According to ML-DFT-r2SCAN, a-SiO₂/(Ag,Lu)Ox/a-HfO₂ (interlayer with Ag:Lu = 50:50 and 10.9×10¹⁴ cations cm⁻²) (remark: a learned potential made the glass; this method failed a lab check; the HfO2 is largely crystalline) has a shift in threshold voltage of -0.804 V.

According to ML-DFT-r2SCAN, the amorphous SiO₂/HfO₂ interface modified by an oxide layer of 75 at.% La and 25 at.% Li on a cation basis (remark: a learned potential made the glass; this method failed a lab check; the HfO2 is largely crystalline) has a shift in threshold voltage of -0.745 V.

At the ML-DFT-r2SCAN level, the amorphous SiO₂/HfO₂ interface modified by an oxide layer of 50 at.% Cs and 50 at.% Pr on a cation basis (remark: a learned potential made the glass; this method failed a lab check; the HfO2 is largely crystalline) shows a shift in threshold voltage of -1.305 V.

According to ML-DFT-r2SCAN, amorphous SiO2/HfO2 with an oxide layer of 50% Ac and 50% Sn (remark: a learned potential made the glass; this method failed a lab check; the HfO2 is largely crystalline) has a shift in threshold voltage of -0.401 V.

According to ML-DFT-r2SCAN, the amorphous SiO₂/HfO₂ interface modified by an oxide layer of 50 at.% Ga and 50 at.% Gd on a cation basis (remark: a learned potential made the glass; this method failed a lab check; the HfO2 is largely crystalline) has a shift in threshold voltage of -0.207 V.

At the ML-DFT-r2SCAN level, an amorphous SiO₂–HfO₂ dielectric stack whose polonium oxide interlayer contains 10.9×10¹⁴ cations per square centimetre (remark: a learned potential made the glass; this method failed a lab check; the HfO2 is largely crystalline) shows a shift in threshold voltage of -0.844 V.

At the ML-DFT-r2SCAN level, the amorphous SiO₂/HfO₂ interface modified by an oxide layer of 75 at.% Al and 25 at.% Nd on a cation basis (remark: a learned potential made the glass; this method failed a lab check; the HfO2 is largely crystalline) shows a shift in threshold voltage of -0.125 V.

At the ML-DFT-r2SCAN level, the amorphous SiO₂/HfO₂ interface modified by an oxide layer of 75 at.% Mg and 25 at.% W on a cation basis (remark: a learned potential made the glass; this method failed a lab check; the HfO2 is largely crystalline) shows a shift in threshold voltage of -0.258 V.